Within ML-r²SCAN+rVV10, monoclinic FeAsP (space group P2/m) is found to have a shear modulus of 150 GPa.

LuCr4BiSb2O12 (space group P3m1) was studied in ML-r2SCAN meta-GGA, where its shear modulus equals 71 GPa.

rhombohedral CaScIn2Ag2O8 (space group R3m) was studied in ML-r2SCAN meta-GGA, where its shear modulus equals 39.1 GPa.

Sc3InO6 (space group Cmc21) was studied in ML-r²SCAN+D4, where its shear modulus equals 60 GPa.

Within ML-r²SCAN+rVV10, trigonal Sr6OSe3S2 (space group P31m) is found to have a shear modulus of 29.4 GPa.

Within ML-r2SCAN meta-GGA, HfNCl (space group Pmmn) is found to have a shear modulus of 27.1 GPa.

rhombohedral Ni2ZnGe3 (space group R3m) was studied in ML-r2SCAN meta-GGA, where its shear modulus equals 38.1 GPa.

Cu2FeSc4TmO10 (space group P-6m2) was studied in ML-r²SCAN+U, where its shear modulus equals 53 GPa.